Please note that all values here are machine-learned estimates of the indicated method's results, not actual calculations or measurements. Some random noise has been added.

System: interstitial Hf next to interstitial vanadium in zinc-blende GaP (F-43m); functional: surrogate DFT-HSE06; pairing energy (neutral defects, energy cost of separating the pair): 1.6 eV.
Modelling the Zn_Si substitutional defect at the junction of PtTe<sub>2</sub> and Si (110) (remark: an idealized interface) with surrogate DFT-r2SCAN, one finds that the segregation energy (negative when the best interface site is more stable than a site inside the semiconductor) is -1.6 eV.
Within surrogate DFT-r2SCAN, the separation energy per unit area (after relaxation, impurity kept on the side that minimizes the energy) for In (101) on α-cristobalite-structured SiO<sub>2</sub> (101) with 1.2e15 fluorine atoms per square centimetre between them (remark: not checked against measurements) comes to 0.01 J/m^2.
With exchange and correlation described by surrogate r2SCAN+rVV10, the work of separation (relaxed, with the impurity staying on whichever surface gives the lower energy) for the K (110)/TaN-ended tungsten carbide-structured TaN (10-11) stack with boron impurities at 8.9e14 cm⁻² between the layers (remark: this method has passed no lab check, and failed one on pairs that react) is about 1.62 J/m^2.
For the binding energy (positive if they attract) (between neutral defects) for the (Ta_i–Ti_i) defect complex in rutile SnO2 (P42/mnm, no. 136), the surrogate DFT-HSE06 value is about -0.5 eV.
For reference, the surrogate DFT-r2SCAN segregation energy (final minus initial energy as the dopant leaves the semiconductor interior for the best interface site) for ScSi on Ge (110) with one lithium atom in an interstitial position at the interface (remark: an idealized interface) is -0.78 eV.
For reference, the surrogate DFT-HSE06 pairing energy for neutral defects (energy cost of separating the pair) for the Zr_Si-Ag_Si associate in Si-I is about 1.4 eV.
The surrogate DFT-HSE06 number for the complex binding energy for neutral defects (positive means attraction) of a complex of cobalt at an interstitial site and a substitutional palladium impurity at the indium site in bixbyite In$_2$O$_3$ is 0.8 eV.
Estimated interfacial segregation energy (energy at the preferred interface site, taking the semiconductor interior as zero) for an extra ruthenium atom between lattice sites at the interface that Si (110) forms with Mo<sub>3</sub>Ge (A15) (remark: an idealized interface) (surrogate DFT-r2SCAN): about -2.3 eV.
